Machine-learning estimates, not calculations

1. Pm-3m Ni3Ge(111) on Fm-3m Ni(111): ML-estimated r2SCAN+rVV10 work of separation 4.49 J m⁻²
2. NbAs$_2$(001) (C2/m) on top of CaF$_2$(110) (Fm-3m): ML-estimated r2SCAN+rVV10 (remark: this method failed a lab check: work of separation) work of separation 0.94 J m⁻²
3. Pd(001) on Zr-ended CaZrO3(010) (orthorhombic perovskite structure): ML-estimated r2SCAN+rVV10 (remark: this method failed a lab check: a work of adhesion's change between two substrates) work of separation 1.57 J m⁻²
4. LaGa$_2$(10-12) (P6/mmm) on top of GaSb(100) (F-43m): ML-estimated r2SCAN+rVV10 (remark: this method failed a lab check: work of separation) work of separation 1.97 J m⁻²
5. Pm-3m LaPd3(111) on P-31c Ti3O(0001): ML-estimated r2SCAN+rVV10 work of separation 3.79 J m⁻²
6. YIr$_2$(110) (Fd-3m) on top of ZrO$_2$(110) (Fm-3m): ML-estimated r2SCAN+rVV10 (remark: this method failed a lab check: work of separation) work of separation 2.34 J m⁻²
7. R-3m PtTe(0001) on Pm-3m LaB6(111): ML-estimated r2SCAN+rVV10 work of separation 0.75 J m⁻²
8. YPt$_3$(100) (Pm-3m) on top of SiSe$_2$(010) (Ibam): ML-estimated r2SCAN+rVV10 (remark: this method failed a lab check: work of separation) work of separation 1.83 J m⁻²